Estimated by a model fitted to DFT

Pnma BiF3(101) on P-3m1 Pr2O2S(0001) by surrogate r2SCAN+rVV10 → work per unit area to separate the interface into two free surfaces 1.15 J m-2
MgAg (110) (Pm-3m)/BeS (100) (F-43m) by surrogate r2SCAN+rVV10 (remark: this method failed a lab check: work of separation) → work per unit area to separate the interface into two free surfaces 1.09 J m-2
Ag3Sn (001) (Pmmn)/PrMg2 (100) (Fd-3m) by surrogate r2SCAN+rVV10 → work per unit area to separate the interface into two free surfaces 2.07 J m-2
Sr (001)/Ga2O3 (100) (β-gallia type) interface by surrogate r2SCAN+rVV10 (remark: this method failed a lab check: a work of adhesion's change between two substrates) → reversible work per unit area to separate the interface into two free surfaces 1.13 J m-2
Ti2GaN (0001) (P6_3/mmc)/Fe (111) (Im-3m) by surrogate r2SCAN+rVV10 → work per unit area to separate the interface into two free surfaces 4.45 J m-2
Mg (10-10) (P6_3/mmc)/CaWO4 (101) (I4_1/a) by surrogate r2SCAN+rVV10 (remark: this method failed a lab check: work of separation) → work per unit area to separate the interface into two free surfaces 0.66 J m-2
K (110)/orthorhombic perovskite-structured YAlO3 (001) interface by surrogate r2SCAN+rVV10 (remark: this method failed a lab check: a work of adhesion's change between two substrates) → reversible work per unit area to separate the interface into two free surfaces 0.57 J m-2
ZnS (10-10) (P6_3mc)/HfSe2 (0001) (P-3m1) by surrogate r2SCAN+rVV10 → work per unit area to separate the interface into two free surfaces 0.3 J m-2
Pm-3m ZrRh3(110) on P4/mbm V3B2(100) by surrogate r2SCAN+rVV10 → work per unit area to separate the interface into two free surfaces 5.79 J m-2
Pd (111) (Fm-3m)/TiGa3 (001) (I4/mmm) by surrogate r2SCAN+rVV10 → work per unit area to separate the interface into two free surfaces 4.23 J m-2
Fm-3m BaSe(100) on P42/mnm MgTa2O6(100) by surrogate r2SCAN+rVV10 → work per unit area to separate the interface into two free surfaces 0.73 J m-2
Pm-3m BaSnO3(100) on P4/nmm LaOF(100) by surrogate r2SCAN+rVV10 → work per unit area to separate the interface into two free surfaces 1.51 J m-2
Pm-3m Cu3Au(100) on Cmcm HfGe2(010) by surrogate r2SCAN+rVV10 → work per unit area to separate the interface into two free surfaces 3.51 J m-2
CaTiO3 (010) (Pnma)/HfZrO4 (001) (P-1) [baddeleyite (001)] by surrogate r2SCAN+rVV10 → work per unit area to separate the interface into two free surfaces 2.33 J m-2
Re (0001) (P6_3/mmc)/Sb (0001) (R-3m) by surrogate r2SCAN+rVV10 → work per unit area to separate the interface into two free surfaces 1.87 J m-2
Fd-3m LuIr2(111) on P-3m1 HfS2(0001) by surrogate r2SCAN+rVV10 (remark: this method failed a lab check: work of separation) → work per unit area to separate the interface into two free surfaces 1.65 J m-2
NiAs (10-10) (P6_3/mmc)/Pd2Si (11-21) (P-62m) by surrogate r2SCAN+rVV10 → work per unit area to separate the interface into two free surfaces 1.95 J m-2
NdMg2 (110) (Fd-3m)/TaS2 (0001) (P6_3/mmc) by surrogate r2SCAN+rVV10 → work per unit area to separate the interface into two free surfaces 2.25 J m-2
Pt2Ge (10-10) (P-62m)/WB (001) (I4_1/amd) by surrogate r2SCAN+rVV10 → work per unit area to separate the interface into two free surfaces 3.5 J m-2
HgCdTe2 (001) (P-4m2) [zincblende (100)]/RbCl (100) (Fm-3m) by surrogate r2SCAN+rVV10 → work per unit area to separate the interface into two free surfaces 0.25 J m-2
TaB2 (0001) (P6/mmm)/Y2C (10-14) (R-3m) by surrogate r2SCAN+rVV10 → work per unit area to separate the interface into two free surfaces 3.09 J m-2
P63/mmc SrCuAs(10-10) on F-43m InAs(110) by surrogate r2SCAN+rVV10 → work per unit area to separate the interface into two free surfaces 0.73 J m-2
Ti2AlC (0001) (P6_3/mmc)/B6As (01-12) (R-3m) by surrogate r2SCAN+rVV10 (remark: this method failed a lab check: work of separation) → work per unit area to separate the interface into two free surfaces 4.99 J m-2
CaSnO3 (001) (Pnma)/Ge3N4 (10-10) (P31c) by surrogate r2SCAN+rVV10 → work per unit area to separate the interface into two free surfaces 2.13 J m-2
V (110)/C (0001) (graphite type) interface by surrogate r2SCAN+rVV10 (remark: this method failed its lab check) → reversible work per unit area to separate the interface into two free surfaces 1.75 J m-2
Cu (111) (Fm-3m)/ErMg (111) (Pm-3m) by surrogate r2SCAN+rVV10 → work per unit area to separate the interface into two free surfaces 2.74 J m-2
MgAl2C2 (0001) (P-3m1)/BN (0001) (P6_3/mmc) by surrogate r2SCAN+rVV10 → work per unit area to separate the interface into two free surfaces 0.31 J m-2
Cmcm CaAg(010) on Fm-3m Ir(100) by surrogate r2SCAN+rVV10 → work per unit area to separate the interface into two free surfaces 3.2 J m-2
SmRh (100) (Pm-3m)/AlAsO4 (01-12) (P3_121) by surrogate r2SCAN+rVV10 (remark: this method failed a lab check: work of separation) → work per unit area to separate the interface into two free surfaces 2.94 J m-2
Fm-3m ErSb(100) on Pm-3m SrTl(110) by surrogate r2SCAN+rVV10 → work per unit area to separate the interface into two free surfaces 1.04 J m-2
LaSn3 (111) (Pm-3m)/AuSn (10-10) (P6_3/mmc) by surrogate r2SCAN+rVV10 → work per unit area to separate the interface into two free surfaces 1.27 J m-2
Ni3P (100) (I-4)/Mo2GaC (10-10) (P6_3/mmc) by surrogate r2SCAN+rVV10 → work per unit area to separate the interface into two free surfaces 2.55 J m-2